Properties predicted by machine learning for real and hypothetical materials

ML-PBEsol predicts that tetragonal Y4Pd3V16 (space group P4/mmm) has an E of 122 GPa. ML-r2SCAN predicts that monoclinic LaTa7Sb2O22 (space group Cm) has an E of 191 GPa.